Estimates for ideal, clean interfaces

With ML-estimated r2SCAN+rVV10, we obtain for cubic HfW2(111) on hexagonal NbB2(0001) a W_sep of 7.44 J m⁻².
Calculations on fcc Ac(111) on tetragonal YPO4(100) with ML-estimated r2SCAN+rVV10 (remark: this method failed a lab check: work of separation) yield a W_sep of 1.01 J m⁻².
Calculations on C49 ZrSi2(021) on cubic LiBr(110) with ML-estimated r2SCAN+rVV10 (remark: this method failed a lab check: work of separation) yield a W_sep of 0.3 J m⁻².
Calculations on antifluorite Rh2P(111) on trigonal Sb2Te(0001) with ML-estimated r2SCAN+rVV10 yield a W_sep of 1.33 J m⁻².